ML estimates for possibly hypothetical materials (not simulated directly)

| formula | space group | case | method | remark | result |
|---|---|---|---|---|---|
| Cmcm YGe3(010) on C2/c MgGeO3(110) | - | - | ML-r²SCAN+rVV10 with HSE06 band edges | this method failed a lab check | electron barrier 0.17 eV |
| monolayer Sb2Te3 on As(0001) | - | - | ML-r²SCAN+rVV10 with HSE06 band edges | this method failed a lab check | electron barrier -0.11 eV |
| Ag1 La1 Sb1 Y1 | F-43m | - | ML-DFT-HSE06 | - | predicted band gap 0.00 eV |
| amorphous Zr83Y17 oxide | - | - | ML-r²SCAN+rVV10 | a learned potential made the glass | formation energy -3.71 eV/atom |
| a-Sb25Te43Ge32 | - | - | ML-r²SCAN+rVV10 | a learned potential made the glass | Young's modulus 27.7 GPa |
| hexagonal AlN(10-10) covered by orthorhombic YSi(010) | - | - | ML-r²SCAN+rVV10 with HSE06 band edges | this method failed a lab check | electron barrier 2.32 eV |
| Ca2 In2 La2 Pd3 Zn7 | P-42m | - | ML-DFT-r2SCAN | - | formation energy -0.51 eV per atom |
| Ac6 Ag2 Nb2 S20 Sn3 | P-1 | - | ML-G0W0 with spin-orbit coupling | - | predicted band gap 1.31 eV |
| TaB2/6H-SiC(0001) interface | - | - | ML-r²SCAN with HSE06 band edges | this method failed a lab check | electron barrier 0.07 eV |
| BaSr(CO3)F2 | P63/m | O on F's site | ML-r²SCAN with HSE06 band edges | further charges may be stable | transition level above valence band (+1/0) 0.96 eV |
| CsLaSiSe4 | P21 | - | ML-r²SCAN+rVV10 | - | predicted band gap 2.68 eV |
| TaPd2 on AlGaSb2(001) | - | - | ML-DFT-r2SCAN | - | interface energy 0.22 J/m² |
| Er6TlI10 | P-1 | - | ML-r²SCAN+rVV10 | - | hole mass 2.26 m_e |
| C1 O6 Pb1 Ti2 | Amm2 | neutral oxygen vacancy, O-rich regime | ML-r²SCAN+U | - | formation energy 4.47 eV |
| Nb6 Pd17 Te4 V5 (001) surface | P-4m2 | - | ML-DFT-r2SCAN | - | surface energy 0.12 J/m² |
| Al5 As1 O10 | Pmn2_1 | - | ML-DFT-r2SCAN | without LO-TO splitting | highest zone-center phonon 1058 cm⁻¹ |
| TlFeCl4 | P21/m | - | ML-r²SCAN+U, with HSE06's ε∞ | - | static dielectric constant 9.4 |
| Bi1 Cu1 Sr2 | P-3 | - | ML-DFT-r2SCAN | - | bulk modulus 31.1 GPa |
| Gd1 In1 O6 Ti2 | R3m | - | ML-DFT-r2SCAN | - | electronic permittivity by r2SCAN 6.45 |
| Nb2IrS3 | P63/mmc | (11-20) surface | ML-DFT-PBEsol | - | work function 4.70 eV |
| La3SbO7 | Cmcm | - | ML-DFT-HSE06 | - | predicted band gap 4.65 eV |
| ordered Ga0.5Al0.5Sb | R3m | silicon substitutional on aluminum | ML-DFT-HSE06 | further charges may be stable | transition level above valence band (0/-1) 1.22 eV |
| Ge1 Ni1 O3 | R-3 | at a temperature of 300 K | ML-r²SCAN+U | - | isotopically pure lattice thermal conductivity 19.4 W/(m K) |
| film of tetragonal AlGaAs2(100) [zincblende (110)] on trirutile ZnSb2O6(100) | - | - | ML-r²SCAN+rVV10 with HSE06 band edges | - | valence offset (film less substrate) 2.89 eV |
| Ba4As6O19 | I23 | - | ML-DFT-r2SCAN | - | hole mass 5.8 m_e |
| Cu1 K2 O8 Se2 | P-1 | - | ML-DFT-HSE06 | - | electronic permittivity 2.53 |
| NiTe2/ML BiOBr | - | - | ML-r²SCAN+rVV10 with HSE06 band edges | this method failed a lab check | electron barrier -0.15 eV |
| Au1 Ni3 Y4 | Pmm2 | - | ML-DFT-r2SCAN | - | bulk modulus 82 GPa |
| Co1 Fe8 Mg3 O16 | I-42d | - | ML-r²SCAN+U | - | predicted band gap 1.67 eV |
| amorphous Pr0.7Be0.3O1.35 on monolayer MoSe2 | - | - | ML-r²SCAN with hybrid band edges | a learned potential made the glass; this method failed a lab check; 4f levels left out | electron barrier 3.32 eV |
| ZrTe2 (zirconium(IV) telluride) | P6_3/mmc | (10-10) face | ML-r²SCAN+rVV10 | - | work function 5.09 eV |
| Mg1 Nd1 O6 Si1 Y1 | P2_1 | - | ML-DFT-HSE06 | 4f levels left out | predicted band gap 6.76 eV |